At the ML-DFT (r2SCAN) level, Cr in the Rh matrix (T = 550 K) shows an intergranular segregation free energy of -0.11 eV. According to ML-DFT (r2SCAN), Br in Mo at 500 K has an intergranular segregation free energy of -1.78 eV.